Machine-learning estimates for materials that may not exist

Q: What does ML-r2SCAN give for a pair of Sc_Nb and Nb_Sc antisite defects in cubic Nb₃Sc (space group Pm3̄n) (charge: 0)?
A: The energy to exchange two nearby atoms is 0.07 eV.

Task: estimate the ML-r²SCAN+rVV10 result for a pair of Al_Ga and Ga_Al antisite defects in orthorhombic Al₄InGa₅Sb₁₀ (space group Immm) (charge: 0).
Answer: energy to exchange two nearby atoms -0.07 eV

Task: estimate the ML-r2SCAN result for a pair of Co_Y and Y_Co antisite defects in orthorhombic Y₃CoSi₅ (space group Cmcm) (charge: 0).
Answer: energy to exchange two nearby atoms 4.07 eV

Task: estimate the ML-r2SCAN result for a pair of Zn_Mg and Mg_Zn antisite defects in orthorhombic MgZn₇Sn₁₆O₄₀ (space group Fmm2) (charge: 0).
Answer: energy to exchange two nearby atoms -0.19 eV

Q: What does ML-r2SCAN give for a pair of Pt_Mn and Mn_Pt antisite defects in tetragonal MnPt₅Sb (space group P4/mmm) (charge: 0)?
A: The energy to exchange two nearby atoms is 0.91 eV.

Q: What does ML-r²SCAN+rVV10 give for Ge and S on each other's sites in GeS (space group Pnma) (charge: 0)?
A: The energy to exchange two nearby atoms is 2.82 eV.

Q: What does ML-r2SCAN give for a pair of Co_Sc and Sc_Co antisite defects in trigonal Sc₉Co₃O₂ (space group P3̄m1) (charge: 0)?
A: The energy to exchange two nearby atoms is 2.48 eV.

Q: What does ML-r2SCAN give for a pair of Ba_In and In_Ba antisite defects in monoclinic Ba₁₉In₄Ga₄N₇ (space group C2/m) (charge: 0)?
A: The energy to exchange two nearby atoms is 1.82 eV.

Q: What does ML-r²SCAN+rVV10 give for a pair of As_Ga and Ga_As antisite defects in monoclinic Ba₅Ga₅As₂ (space group C2/m) (charge: 0)?
A: The energy to exchange two nearby atoms is 0.53 eV.

Task: estimate the ML-r2SCAN result for a pair of Co_La and La_Co antisite defects in tetragonal LaCo₂O₄ (space group I4₁/a) (charge: 0).
Answer: energy to exchange two nearby atoms 3.01 eV

Task: estimate the ML-r2SCAN result for Cd and Sc on each other's sites in Mg2Cd3ScS8 (space group C2/m) (charge: 0).
Answer: energy to exchange two nearby atoms 0.07 eV

Task: estimate the ML-r2SCAN result for Li and Ni on each other's sites in LiMn2Ni (space group R3) (charge: 0).
Answer: energy to exchange two nearby atoms 0.24 eV